Surrogate-model predictions

At the estimated r2SCAN level, Ge_int^+4 in zinc-blende InP shows a long-range migration barrier of 1.92 eV.

According to ML-estimated r²SCAN, migration of the vanadium interstitial in 3C-silicon carbide (F$\bar{4}$3m, no. 216) (2+ charge state) has a migration barrier of 2.71 eV.

At the surrogate r2SCAN level, diffusing Cr interstitials in charge state 0 in HfZrO4 (Pc) (ordered ferroelectric) shows a migration energy of 1.94 eV.

At the estimated HSE06 level, Al migration by the interstitial mechanism in MgO (Fm-3m) (rock-salt, charge -1) shows a long-range migration barrier of 1.18 eV.

At the estimated r2SCAN level, Ga interstitial carrying total charge +1 in SnO2 (P42/mnm) (rutile) shows a migration barrier of 0.55 eV.

At the ML-r2SCAN level, mobile interstitial Hf carrying total charge +4 in cuprite Cu2O shows a long-range migration barrier of 1.14 eV.

At the surrogate r2SCAN level, interstitial tin diffusion in GaP (F-43m) (zinc-blende, charge +4) shows an activation energy for migration of 2.05 eV.